Q: What does ML-r2SCAN meta-GGA give for a RhGa/CdTe(001) stack?
A: The interfacial energy γ is 0.91 J m-2.

Q: What does ML-r2SCAN meta-GGA give for a Gd5Si3/InAs(110) stack?
A: The interfacial energy γ is -1.13 J m-2.

Q: What does ML-r2SCAN meta-GGA give for an Y3Au2/GaN(10-10) stack?
A: The interfacial energy γ is -0.71 J m-2.

Task: estimate the ML-r2SCAN meta-GGA result for Ta3Au on BeTe(001).
Answer: interfacial energy γ 1.20 J m-2

Q: What does ML-r2SCAN meta-GGA give for a LaPd3/β-Ga2O3(001) stack?
A: The interfacial energy γ is -0.48 J m-2.

Task: estimate the ML-r2SCAN meta-GGA result for TiIr3 on Si(110).
Answer: interfacial energy γ -0.25 J m-2

Q: What does ML-r2SCAN meta-GGA give for Ag on β-Ga2O3(100)?
A: The interfacial energy γ is 1.38 J m-2.

Q: What does ML-r2SCAN meta-GGA give for a TiH2/SiGe(100) stack?
A: The interfacial energy γ is 1.13 J m-2.

Task: estimate the ML-r2SCAN meta-GGA result for a Mn5Si3/GaN(000-1) stack.
Answer: interfacial energy γ 2.96 J m-2

Q: What does ML-r2SCAN meta-GGA give for a ScPt/AlN(000-1) stack?
A: The interfacial energy γ is 1.61 J m-2.

Task: estimate the ML-r2SCAN meta-GGA result for a HfOs/diamond(110) stack.
Answer: interfacial energy γ 3.83 J m-2

Q: What does ML-r2SCAN meta-GGA give for a PdSn4/SiGe(100) stack?
A: The interfacial energy γ is 0.65 J m-2.

Q: What does ML-r2SCAN meta-GGA give for Ba on InP(110)?
A: The interfacial energy γ is -2.20 J m-2.

Q: What does ML-r2SCAN meta-GGA give for Ni on Si(001), with segregated Mg?
A: The interfacial energy γ is -0.95 J m-2.

Task: estimate the ML-r2SCAN meta-GGA result for a La2Sb/GaN(10-10) stack.
Answer: interfacial energy γ -0.18 J m-2

Task: estimate the ML-r2SCAN meta-GGA result for a WNi4/BP(110) stack.
Answer: interfacial energy γ 1.42 J m-2